{"compound": "tetragonal ordered AgIn0.5Ga0.5S2", "space_group": "I-4", "system": "substitutional arsenic on the sulfur site (As_S)", "method": "ML-r2SCAN with HSE06 band edges", "remark": "further charges may be stable", "charge-state transition level (0/1−) referenced to the VBM [eV]": 1.2}
{"compound": "WTe2", "space_group": "P63/mmc", "system": "Nb on W's site", "method": "ML-r2SCAN+rVV10 with HSE06 band edges", "remark": "further charges may be stable", "charge-state transition level (0/1−) referenced to the VBM [eV]": 0.1}
{"compound": "triclinic C4H4N6O7", "space_group": "P-1", "system": "native oxygen interstitial (O_i)", "method": "ML-r2SCAN with HSE06 band edges", "remark": "further charges may be stable", "charge-state transition level (0/1−) referenced to the VBM [eV]": 2.5}
{"compound": "hexagonal boron nitride", "space_group": "P63/mmc", "system": "substitutional barium on the boron site (Ba_B)", "method": "ML-r²SCAN", "remark": "further charges may be stable", "charge-state transition level (0/1−) referenced to the VBM [eV]": 2.3}
{"compound": "orthorhombic SbO(AsO4)", "space_group": "P212121", "system": "substitutional nitrogen on the antimony site (N_Sb)", "method": "ML-r2SCAN with HSE06 band edges", "remark": "further charges may be stable", "charge-state transition level (0/1−) referenced to the VBM [eV]": 2.7}
{"compound": "Zn7Pd(O2)8", "space_group": "R-3", "system": "N on O's site", "method": "ML-r2SCAN with HSE06 band edges", "remark": "further charges may be stable", "charge-state transition level (0/1−) referenced to the VBM [eV]": 2.1}
{"compound": "kesterite-type copper magnesium tin selenide", "system": "substitutional antimony on the tin site (Sb_Sn)", "method": "ML-r2SCAN with HSE06 band edges", "remark": "further charges may be stable", "charge-state transition level (0/1−) referenced to the VBM [eV]": 1.0}
{"compound": "cubic MgS2", "space_group": "Pa-3", "system": "substitutional hydrogen on the sulfur site (H_S)", "method": "ML-HSE06", "remark": "further charges may be stable", "charge-state transition level (0/1−) referenced to the VBM [eV]": 1.4}